Estimated by a model fitted to DFT

formula; theory; remark; ideal work of separation [J/m2]
Nb₂AlC (101̄0) (P6₃/mmc)/Nb (100) (Im3̄m) interface; ML-r2SCAN+rVV10; -; 3.24
V (100) (Im3̄m)/LaMg₃ (110) (Fm3̄m) interface; ML-r2SCAN+rVV10; -; 2.55
P4/mmm FePt(001) on Pm-3m ScRh3(100); ML-r2SCAN+rVV10; -; 6.03
ZrRu (111) (Pm3̄m)/MoS₂ (0001) (R3m) interface; ML-r2SCAN+rVV10; this method failed a lab check: work of separation; 1.81
NbIr (110) (P4/mmm)/Pd₂₀Te₇ (112̄0) (R3̄) interface; ML-r2SCAN+rVV10; -; 3.72
Ca(111) on TiSi2(010) (C49 structure); ML-r2SCAN+rVV10; this method has passed no lab check, and failed one on pairs that react; 2.02
NiB (010) (Cmcm)/V₃Sb (110) (Pm3̄n) interface; ML-r2SCAN+rVV10; -; 4.25
WC (101̄1) (P6̄m2)/NaInS₂ (101̄4) (R3̄m) interface; ML-r2SCAN+rVV10; this method failed a lab check: work of separation; 2.08
LaPb₃ (110) (Pm3̄m)/NiAl (111) (Pm3̄m) interface; ML-r2SCAN+rVV10; -; 2.22
TmIn₃ (100) (Pm3̄m)/MnPt (110) (P4/mmm) interface; ML-r2SCAN+rVV10; -; 2.78
Ti₂GaN (0001) (P6₃/mmc)/Ir (111) (Fm3̄m) interface; ML-r2SCAN+rVV10; -; 6.41
MgH₂ (101) (P4₂/mnm)/MgMoO₄ (110) (C2/m) interface; ML-r2SCAN+rVV10; -; 0.74
ThSiO₄ (100) (I4₁/amd)/BaSnF₆ (112̄0) (R3̄) interface; ML-r2SCAN+rVV10; -; 0.7
LaPt₂ (110) (Fd3̄m)/Bi₂Al₄O₉ (100) (Pbam) interface; ML-r2SCAN+rVV10; this method failed a lab check: work of separation; 1.74
TaSi₂ (101̄1) (C40 structure) with a V (110) overlayer; ML-r2SCAN+rVV10; this method has passed no lab check, and failed one on pairs that react; 4.4
TaSi₂ (101̄1) (C40 structure) with a Ca (111) overlayer; ML-r2SCAN+rVV10; this method has passed no lab check, and failed one on pairs that react; 2.12
ThNi₂ (101̄1) (P6/mmm)/GdTaO₄ (001) (P2/c) interface; ML-r2SCAN+rVV10; this method failed a lab check: work of separation; 1.58
Pd(111) on ZnTiO3(10−14) (ilmenite structure); ML-r2SCAN+rVV10; this method failed a lab check: a work of adhesion's change between two substrates; 1.22
Ta₂C (0001) (P3̄m1)/NbTe₂ (201̄) (C2/m) interface; ML-r2SCAN+rVV10; -; 2.01
NiGe (011) (MnP structure) with a Cd (0001) overlayer; ML-r2SCAN+rVV10; this method has passed no lab check, and failed one on pairs that react; 1.41
Ti₂GaC (0001) (P6₃/mmc)/NbC (100) (Fm3̄m) interface; ML-r2SCAN+rVV10; -; 4.03
SiO₂ (001) (I4̄2d)/Na₂Se (110) (Fm3̄m) interface; ML-r2SCAN+rVV10; -; 1.35
TbHg (100) (Pm3̄m)/YAg (100) (Pm3̄m) interface; ML-r2SCAN+rVV10; -; 2.82
Li (110) (Im3̄m)/RhTe (101̄1) (P6₃/mmc) interface; ML-r2SCAN+rVV10; -; 1.92
P6/mmm AlB2(0001) on Fm-3m Au(100); ML-r2SCAN+rVV10; -; 3.15
Fe₂B (101) (I4/mcm)/ZrSe₂ (0001) (P3̄m1) interface; ML-r2SCAN+rVV10; this method failed a lab check: work of separation; 1.04
Pd₃Sn (100) (Pm3̄m)/TmOI (001) (P4/nmm) interface; ML-r2SCAN+rVV10; this method failed a lab check: work of separation; 0.96
Pm-3m LaPb3(111) on Fd-3m Ge(111); ML-r2SCAN+rVV10; this method failed a lab check: work of separation; 1.64
CuAl (001) (C2/m)/HoS (100) (Fm3̄m) interface; ML-r2SCAN+rVV10; -; 1.77
TiN (100) (Fm3̄m)/AlP (110) (F4̄3m) interface; ML-r2SCAN+rVV10; this method failed a lab check: work of separation; 0.79
NbGa₃ (101) (I4/mmm)/PtSi (011) (Pnma) interface; ML-r2SCAN+rVV10; -; 2.5
Pt(001) on V-ended V2AlC(0001) (211 MAX structure); ML-r2SCAN+rVV10; this method has passed no lab check, and failed one on pairs that react; 6.11